crystal, functional, remark, unrelaxed work of separation [J/m2]
AuLu–a-ZrO₂ interface, ML-r2SCAN, a learned potential made the glass, 3.43
"crystalline Zr₃ScC₄–a-ZrO₂ interface, interfacial oxygen 7 nm⁻²", ML-r2SCAN, a learned potential made the glass, 2.85
Y₃Co–a-ZrO₂ interface, ML-r2SCAN, a learned potential made the glass, 4.26
crystalline Ti3YN4 on amorphous ZrO2, ML-r2SCAN, a learned potential made the glass, 2.20
LuGa–a-ZrO₂ interface, ML-r2SCAN, a learned potential made the glass, 3.72
CoFe–a-ZrO₂ interface, ML-r2SCAN, a learned potential made the glass, 2.16
Cd₃Bi–a-ZrO₂ interface, ML-r2SCAN, a learned potential made the glass, 0.45
Hf₃Pt–a-HfSiO₄ interface, ML-r2SCAN, a learned potential made the glass, 2.88
Zn₃Mo–a-SiO₂ interface, ML-r2SCAN, a learned potential made the glass, 0.24
crystalline HfWC2 on amorphous ZrO2 with 4.5 O/nm² between them, ML-r2SCAN, a learned potential made the glass, 3.73
crystalline Ti₃ScN₄–a-Al₂O₃ interface, ML-r2SCAN, a learned potential made the glass, 1.25
"crystalline Ru₃W–a-HfO₂ interface, interfacial oxygen 4.5 nm⁻²", ML-r2SCAN, a learned potential made the glass, 2.31
largely disordered La₃Cu–a-ZrO₂ interface, ML-r2SCAN, a learned potential made the glass, 4.28
Co₃Ni–a-HfO₂ interface, ML-r2SCAN, a learned potential made the glass, 2.00
"crystalline VW–a-HfO₂ interface, interfacial oxygen 7 nm⁻²", ML-r2SCAN, a learned potential made the glass, 3.09
crystalline Mo₃Nb–a-Al₂O₃ interface, ML-r2SCAN, a learned potential made the glass, 2.32
crystalline V₃Pb–a-Al₂O₃ interface, ML-r2SCAN, a learned potential made the glass, 1.62
largely disordered TaCu–a-HfO₂ interface, ML-r2SCAN, a learned potential made the glass, 3.22
largely disordered Ru₃Lu–a-HfSiO₄ interface, ML-r2SCAN, a learned potential made the glass, 2.90
"CrHf–a-HfO₂ interface, interfacial oxygen 4.5 nm⁻²", ML-r2SCAN, a learned potential made the glass, 3.59
"crystalline CuC–a-ZrO₂ interface, interfacial oxygen 2 nm⁻²", ML-r2SCAN, a learned potential made the glass, 2.61
V₃Ni–a-Al₂O₃ interface, ML-r2SCAN, a learned potential made the glass, 2.55
crystalline V3WN4 on amorphous Al2O3 with 7 O/nm² between them, ML-r2SCAN, a learned potential made the glass, 2.89
Zn₃Hf–a-ZrO₂ interface, ML-r2SCAN, a learned potential made the glass, 1.81
Zr₃Cd–a-Al₂O₃ interface, ML-r2SCAN, a learned potential made the glass, 2.04
Au3La on amorphous SiO2, ML-r2SCAN, a learned potential made the glass, 1.15
BiW–a-SiO₂ interface, ML-r2SCAN, a learned potential made the glass, 0.06
Re₃Os–a-Al₂O₃ interface, ML-r2SCAN, a learned potential made the glass, 2.07
ZrW on amorphous SiO2, ML-r2SCAN, a learned potential made the glass, 2.78
NbSc–a-ZrO₂ interface, ML-r2SCAN, a learned potential made the glass, 4.61
crystalline CdNiC₂–a-ZrO₂ interface, ML-r2SCAN, a learned potential made the glass, 1.34
MoZr on amorphous ZrO2 with 4.5 O/nm² between them, ML-r2SCAN, a learned potential made the glass, 3.82